Machine-learning estimates, not calculations

estimated r²SCAN+rVV10 predicts that K$_{3}$Bi(0001) on La$_{2}$O$_{2}$S(0001) has an ideal work of separation of 0.3 J/m².
estimated r²SCAN+rVV10 gives ZrMo$_{2}$(111) on hexagonal MoS$_{2}$(0001) (remark: this method failed a lab check: work of separation) an ideal work of separation of 2.3 J/m².
estimated r²SCAN+rVV10 gives Fm-3m La(100) on Pm-3m ZrIr3(111) an ideal work of separation of 3.6 J/m².
estimated r²SCAN+rVV10 predicts that TiSb$_{2}$(112) on Sb$_{2}$TeSe$_{2}$(0001) (remark: this method failed a lab check: work of separation) has an ideal work of separation of 0.5 J/m².